YMgFeO4 [C2/c]
functional: ML-r²SCAN
energy of formation: -2.80 eV per atom

Th2Nb3Si3Ni10 [Cmcm]
functional: ML-r²SCAN
energy of formation: -0.53 eV per atom

intermetallic La₁₅Pd₃Pt₁₃Au₃ [R3, no. 146]
functional: ML-r²SCAN
energy of formation: -1.13 eV per atom

HfZrPd2Sn2 [Pm]
functional: ML-r²SCAN
energy of formation: -0.83 eV per atom